Surrogate-model predictions

{"formula": "Cu3Au(111) on LaGaO3(100) (orthorhombic perovskite structure)", "xc": "ML-predicted r2SCAN+rVV10", "remark": "this method failed a lab check: a work of adhesion's change between two substrates", "work of separation [J m⁻²]": 1.13}
{"formula": "Fm-3m NdSb(100) on P42/mnm MnF2(100)", "xc": "ML-predicted r2SCAN+rVV10", "remark": "this method failed a lab check: work of separation", "work of separation [J m⁻²]": 1.03}
{"formula": "Nb2GaC(0001)/GaF3(0001) interface", "xc": "ML-predicted r2SCAN+rVV10", "remark": "this method failed a lab check: work of separation", "work of separation [J m⁻²]": 2.74}
{"formula": "MoC(10-10)/NbRh3(111) interface", "xc": "ML-predicted r2SCAN+rVV10", "work of separation [J m⁻²]": 5.27}
{"formula": "RuAs2(010)/FeAs2(001) interface", "xc": "ML-predicted r2SCAN+rVV10", "work of separation [J m⁻²]": 2.28}
{"formula": "Pm-3m ScPd3(100) on P-62m SrP(10-10)", "xc": "ML-predicted r2SCAN+rVV10", "remark": "this method failed a lab check: work of separation", "work of separation [J m⁻²]": 2.18}
{"formula": "VB(111)/Nb2C(100) interface", "xc": "ML-predicted r2SCAN+rVV10", "work of separation [J m⁻²]": 3.8}
{"formula": "lithium niobate-structured LiNbO3(11−20)/Ru(0001) interface", "xc": "ML-predicted r2SCAN+rVV10", "remark": "this method failed a lab check: a work of adhesion's change between two substrates", "work of separation [J m⁻²]": 1.52}
{"formula": "PtSi(101)/Al(100) interface", "xc": "ML-predicted r2SCAN+rVV10", "work of separation [J m⁻²]": 2.62}
{"formula": "CuAl2-structured Ta2Si(112)/In(101) interface", "xc": "ML-predicted r2SCAN+rVV10", "remark": "this method has passed no lab check, and failed one on pairs that react", "work of separation [J m⁻²]": 2.27}
{"formula": "ScGe(111)/TiC(100) interface", "xc": "ML-predicted r2SCAN+rVV10", "work of separation [J m⁻²]": 1.79}
{"formula": "P63/mcm Hf5Ge3(0001) on Fm-3m Li3Sb(111)", "xc": "ML-predicted r2SCAN+rVV10", "remark": "this method failed a lab check: work of separation", "work of separation [J m⁻²]": 1.61}
{"formula": "KMgH3(110)/Ge(110) interface", "xc": "ML-predicted r2SCAN+rVV10", "work of separation [J m⁻²]": 1.35}
{"formula": "Fe(110)/V5Si3(100) interface", "xc": "ML-predicted r2SCAN+rVV10", "work of separation [J m⁻²]": 4.92}
{"formula": "WB(112)/TaMoN(001) interface", "xc": "ML-predicted r2SCAN+rVV10", "work of separation [J m⁻²]": 2.52}
{"formula": "Mo3Ge(111)/KDyS2(0001) interface", "xc": "ML-predicted r2SCAN+rVV10", "remark": "this method failed a lab check: work of separation", "work of separation [J m⁻²]": 0.48}
{"formula": "ZrO2(001) (baddeleyite type)/CoAl(110) interface", "xc": "ML-predicted r2SCAN+rVV10", "remark": "this method failed a lab check: a work of adhesion's change between two substrates", "work of separation [J m⁻²]": 1.58}
{"formula": "monoclinic BiVO4(010)/cubic C(100) interface", "xc": "ML-predicted r2SCAN+rVV10", "work of separation [J m⁻²]": 1.43}
{"formula": "Im-3m Nb(110) on C2/m TaSb2(20-1)", "xc": "ML-predicted r2SCAN+rVV10", "work of separation [J m⁻²]": 2.86}
{"formula": "Im-3m W(100) on R-3m RbTmO2(10-11)", "xc": "ML-predicted r2SCAN+rVV10", "remark": "this method failed a lab check: work of separation", "work of separation [J m⁻²]": 0.74}
{"formula": "P63/mmc Co(10-11) on I-42d AgGaTe2(110)", "xc": "ML-predicted r2SCAN+rVV10", "remark": "this method failed a lab check: work of separation", "work of separation [J m⁻²]": 1.78}
{"formula": "rock salt-structured HfC(110)/AgMg(110) interface", "xc": "ML-predicted r2SCAN+rVV10", "remark": "this method has passed no lab check, and failed one on pairs that react", "work of separation [J m⁻²]": 2.77}
{"formula": "P42/mnm IrO2(100) on Fm-3m K2S(110)", "xc": "ML-predicted r2SCAN+rVV10", "remark": "this method failed a lab check: work of separation", "work of separation [J m⁻²]": 1.29}
{"formula": "Fe2P-structured Pd2Si(0001)/Y(0001) interface", "xc": "ML-predicted r2SCAN+rVV10", "remark": "this method has passed no lab check, and failed one on pairs that react", "work of separation [J m⁻²]": 3.52}
{"formula": "Ru(0001)/FeSn(0001) interface", "xc": "ML-predicted r2SCAN+rVV10", "work of separation [J m⁻²]": 4.89}
{"formula": "ThRh3(111)/GaAs(110) interface", "xc": "ML-predicted r2SCAN+rVV10", "remark": "this method failed a lab check: work of separation", "work of separation [J m⁻²]": 2.43}
{"formula": "P63/mmc Ta2AlC(0001) on P-3m1 TiTe2(0001)", "xc": "ML-predicted r2SCAN+rVV10", "work of separation [J m⁻²]": 1.91}
{"formula": "ScAl3(111)/NiPS3(001) interface", "xc": "ML-predicted r2SCAN+rVV10", "remark": "this method failed a lab check: work of separation", "work of separation [J m⁻²]": 0.63}
{"formula": "R-3m Sr2NBr(10-14) on P63/mmc LaSeF(10-10)", "xc": "ML-predicted r2SCAN+rVV10", "work of separation [J m⁻²]": 0.75}
{"formula": "P4132 Ta3Al2C(110) on P4/mbm Nb3Si2(100)", "xc": "ML-predicted r2SCAN+rVV10", "work of separation [J m⁻²]": 4.19}
{"formula": "GaP(100)/Gd3NbO7(010) interface", "xc": "ML-predicted r2SCAN+rVV10", "work of separation [J m⁻²]": 0.96}
{"formula": "Pnma LaScO3(001) on Pnma LaLuO3(100)", "xc": "ML-predicted r2SCAN+rVV10", "work of separation [J m⁻²]": 2.69}